These calculated values have been blurred a little, so none is exact

## ferroelectric orthorhombic HfO₂, Hf-site Si paired with Hf-site Ta
approximate hybrid DFT (HSE06) results
complex binding energy (positive = bound) for Si_Hf¹⁻ + Ta_Hf⁰ ⇌ (Si_Hf-Ta_Hf)¹⁻: 0.29 eV

## monoclinic ZrO₂, O-site N paired with Zr-site Ti
approximate hybrid DFT (HSE06) results
complex binding energy (positive = bound) for N_O¹⁻ + Ti_Zr⁰ ⇌ (N_O-Ti_Zr)¹⁻: 0.36 eV